Estimates for ideal, clean interfaces

a film of ZrB₁₂ (100) on Sb₂Te (0001) was studied in ML-estimated r2SCAN+rVV10, where its work of separation W_sep equals 1 J/m2.
Within ML-estimated r2SCAN+rVV10, a film of Nb₃Ge (111) on Ti₅Se₄ (100) is found to have a work of separation W_sep of 1.6 J/m2.
Within ML-estimated r2SCAN+rVV10, a film of TaNi₂ (110) on TaB (010) is found to have a work of separation W_sep of 5.5 J/m2.
P-421m BaSe3(100) on R-3m RbTbS2(0001) was studied in ML-estimated r2SCAN+rVV10, where its work of separation W_sep equals 0.4 J/m2.
a film of TiAl (001) on Zr₃AlN (001) was studied in ML-estimated r2SCAN+rVV10, where its work of separation W_sep equals 3.9 J/m2.
Y (0001)/B-terminated ZrB₂ (0001) was studied in ML-estimated r2SCAN+rVV10 (remark: this method has passed no lab check, and failed one on pairs that react), where its work of separation W_sep equals 5.3 J/m2.
Within ML-estimated r2SCAN+rVV10, a film of Be (10-11) on AlGaN₂ (110) [wurtzite (10-10)] (remark: this method failed a lab check: work of separation) is found to have a work of separation W_sep of 2.1 J/m2.
Y (0001)/HfGeO₄ (112) was studied in ML-estimated r2SCAN+rVV10 (remark: this method failed a lab check: a work of adhesion's change between two substrates), where its work of separation W_sep equals 3.3 J/m2.
Within ML-estimated r2SCAN+rVV10, Fm-3m Al(111) on P63/mmc LaSeF(0001) (remark: this method failed a lab check: work of separation) is found to have a work of separation W_sep of 0.7 J/m2.
Pa-3 PdAs2(110) on P63/mcm Ti5Si3(10-10) was studied in ML-estimated r2SCAN+rVV10, where its work of separation W_sep equals 3.2 J/m2.
Within ML-estimated r2SCAN+rVV10, a film of ZnO (10-10) on KCuO₂ (010) is found to have a work of separation W_sep of 0.4 J/m2.
Within ML-estimated r2SCAN+rVV10, Cmcm Sr3Sn2O7(100) on P42/nmc HfO2(001) is found to have a work of separation W_sep of 0.9 J/m2.